# Approximate values from a learned model

| Compound | Space group | System | Functional | Phonon thermal conductivity of the isotopically pure crystal [W/m-K] |
|---|---|---|---|---|
| FeH2As2O7 | C2/c | at T = 300 K | ML-r2SCAN+U | 3.15 |